Estimates from a network trained on simulations for materials that may not exist (not first-principles results).

Formula; Space group; Method; ε2 at 1 eV excluding the intraband (Drude) term
MgCoPdGe; F-43m; ML-r2SCAN; 11.1
Y2RhGa3; P-62m; ML-r2SCAN; 25.8
NbV3C; Pnma; ML-r2SCAN; 43.6
Mg2CrNi; Fm-3m; ML-r2SCAN; 27.3
SrTi3In7Sn5; C2; ML-r2SCAN; 50.8
Y2In2Al; C2/m; ML-r2SCAN; 29.3
PtAgSi6; R-3; ML-r2SCAN; 19.1
La5ZnAg2; Pbam; ML-r2SCAN; 44.1
Pd3In2; Ibam; ML-r2SCAN; 25.0
La2CuGe3; P-6m2; ML-r2SCAN; 25.6
Al8GaGe2; C2/m; ML-r2SCAN; 68
V3Ba2; R-3m; ML-r²SCAN+rVV10; 27.5
ZrSrIn2; P4/mmm; ML-r2SCAN; 24.0
La3ScSn2C; Immm; ML-r2SCAN; 20.2
ScGe7Te6PdSe9; Cmcm; ML-r²SCAN+rVV10; 7.1
As5Mo4O; R-3m; ML-r2SCAN; 17.6